USb2 (Cmc21) by ML-r²SCAN => √⟨v_F²⟩ 2.3 ×10⁵ m/s
NpIr2 (R3m) by ML-r²SCAN => √⟨v_F²⟩ 1.8 ×10⁵ m/s
SrY4Al4Zn2Fe2 (P1) by ML-r²SCAN => √⟨v_F²⟩ 2.1 ×10⁵ m/s
HfSc11ZnIn4Ga2 (P-62m) by ML-r²SCAN => √⟨v_F²⟩ 2.2 ×10⁵ m/s
Zr2Ga2Cu2IrRh (P3) by ML-r²SCAN => √⟨v_F²⟩ 3.3 ×10⁵ m/s
Sc5Ga6Zn (Pmc21) by ML-r²SCAN => √⟨v_F²⟩ 3.4 ×10⁵ m/s
Ca5LaCu6 (Immm) by ML-r²SCAN => √⟨v_F²⟩ 4.6 ×10⁵ m/s
Y3Pd4Ge2As2 (Immm) by ML-r²SCAN => √⟨v_F²⟩ 4.0 ×10⁵ m/s
Hf5In3Se (P63/mcm) by ML-r²SCAN => √⟨v_F²⟩ 2.9 ×10⁵ m/s
ZnAg4Bi2 (Cmmm) by ML-r²SCAN => √⟨v_F²⟩ 9 ×10⁵ m/s
Ca2MgGa3Ir3Au3 (P3m1) by ML-r²SCAN => √⟨v_F²⟩ 6.5 ×10⁵ m/s
La12Ag6In (Im-3) by ML-r²SCAN => √⟨v_F²⟩ 1.9 ×10⁵ m/s
Pt3In2S2 (R-3m) by ML-r²SCAN => √⟨v_F²⟩ 4.3 ×10⁵ m/s
ZrTiN (P4/nmm) by ML-r²SCAN => √⟨v_F²⟩ 4.1 ×10⁵ m/s
Hf2Al6Ga3IrRh2 (R3m) by ML-r²SCAN => √⟨v_F²⟩ 5.5 ×10⁵ m/s
Hf2FeB (P4/mmm) by ML-r²SCAN => √⟨v_F²⟩ 3.8 ×10⁵ m/s
EuCuOSe (P4/nmm) by ML-r²SCAN => √⟨v_F²⟩ 1.1 ×10⁵ m/s
NbPd2Au2 (C2/m) by ML-r²SCAN => √⟨v_F²⟩ 4.2 ×10⁵ m/s
NbRh4IrPt2 (P2/m) by ML-r²SCAN => √⟨v_F²⟩ 4.1 ×10⁵ m/s
Tc3O8 (P4/mmm) by ML-r²SCAN => √⟨v_F²⟩ 5.1 ×10⁵ m/s
BaHg3Ge (I4mm) by ML-r²SCAN => √⟨v_F²⟩ 7.2 ×10⁵ m/s
V4BiTe2S (P2/m) by ML-r2SCAN+rVV10 => √⟨v_F²⟩ 2.1 ×10⁵ m/s
Y2Ni3PtIn2 (P3m1) by ML-r²SCAN => √⟨v_F²⟩ 4.5 ×10⁵ m/s
Ni10Co3Sc3 (Pm) by ML-r²SCAN => √⟨v_F²⟩ 2.3 ×10⁵ m/s